Approximate values: calculated results with some random noise added.

The approximate r²SCAN (VASP, relaxed, k points: 4, spin orbit: False) functional places the segregation energy with respect to a bulk site for antimony replacing silicon at site 1 (surrounded by 3 Ge and 1 Si) in atomic layer 3 of sample 7 of an amorphous Ti0.50(Si,Ge)0.50 contact on Si0.5Ge0.5 at -0.42 eV.
Applied to Se in place of Ge or Si at the interface of Si on Si0.75Ge0.25(001) (1.66×10¹⁴ per cm²) (remark: the alloy is an ordered stand-in), approximate DFT-r2SCAN gives the substitutional impurity energy on the germanium site in the bulk region of Si0.75Ge0.25, referenced to the principal interface site as about -0.01 eV.
System: PtSeTe on HfSSe (remark: unreliable, as it has next to no gap; this method failed a lab check: barrier for holes); functional: approximate r²SCAN+rVV10 with HSE06 band edges; band offset VBM(HfSSe) − VBM(PtSeTe): about -1.51 eV.
According to approximate r²SCAN+rVV10 with HSE06 band edges, the n-SBH for Ir(111)/SrMoO4(001) equals about 1.07 eV.
Note on Ga- or In-site Al at the In0.25Ga0.75N-on-GaN(0001) interface (2.85×10¹⁴ cm⁻²): shift of the VBO and CBO (In0.25Ga0.75N − GaN) with approximate DFT-r2SCAN is 0.02 eV.
Q: What is the approximate DFT-r2SCAN rigid work of separation for Sb3Tl on amorphous SiO2 (remark: a learned potential made the glass)? A: 0.7 J/m^2.
When migration of the germanium interstitial in ZnS (F-43m, No. 216, zinc-blende, q = 0) is treated with approximate DFT-HSE06, the ΔE_m for 3D migration is about 0.71 eV.
Applied to germanium incorporated on the gallium sublattice next to hafnium incorporated on the gallium sublattice in β-Ga2O3, approximate DFT-HSE06 gives the E_b for neutral pair from neutral constituents (energy released on pairing) as 0.11 eV.
Property: band offset VBM(InAs0.125P0.75Sb0.125) − VBM(Hg0.1875Zn0.6875Mg0.125Se); system: InAs0.125P0.75Sb0.125/Hg0.1875Zn0.6875Mg0.125Se on InP(110); approximate HSE06 + spin-orbit coupling value: about 0.83 eV.
For a monoclinic MoO2(10-1)/tetragonal AlInP2(100) [zincblende (110)] Schottky contact (remark: this method failed a lab check: a barrier's change between two metals on one substrate), the p-SBH expected from approximate r²SCAN+rVV10 with HSE06 band edges is about 0.89 eV.
The approximate DFT-HSE06 prediction for the peak energy of the highest guest-atom jump of diffusion of gallium-site tin via gallium vacancies in GaSb (F-43m, No. 216, zinc-blende, q = -2) is about 1.6 eV.
For reference, the approximate DFT-HSE06 metastable transition level (3-/4-) below E_c for magnesium incorporated on the zirconium sublattice next to strontium incorporated on the zirconium sublattice in monoclinic ZrO2 (P2_1/c, No. 14) is about 2.72 eV.
For the E(interstitial in Si0.5Ge0.5 bulk) − E(main interface site) of Cl as an interstitial at the interface of Si0.5Ge0.5 on Si(111) (1.95×10¹⁴ per cm²) (remark: the alloy is an ordered stand-in), approximate DFT-r2SCAN yields about -0.1 eV.
Property: interfacial work of separation; system: Cu(001)/YVO4(110) (remark: this method failed a lab check: a work of adhesion's change between two substrates); approximate r²SCAN+rVV10 value: 1.18 J/m^2.
We consider Te in place of As at the interface of Al0.5Ga0.5As on GaAs(001) (1.56×10¹⁴ per cm²), for which the approximate DFT-r2SCAN ΔE_seg (GaAs bulk → interface) is 0.04 eV.
In the case of single-layer MoS2 contacted by ZrC(100), the unrelaxed W_sep from approximate r²SCAN+rVV10 is about 0.98 J/m^2.
Applied to monolayer CaFI stacked on monolayer CdBr2 (remark: this method failed a lab check: barrier for holes), approximate r²SCAN+rVV10 with HSE06 band edges gives the band offset VBM(CdBr2) − VBM(CaFI) as -1.03 eV.
[approximate r²SCAN+rVV10 with HSE06 band edges] The band offset VBM(AgAlS2) − VBM(GaAs) for tetragonal AgAlS2(101) on top of cubic GaAs(110) is about -1.11 eV.
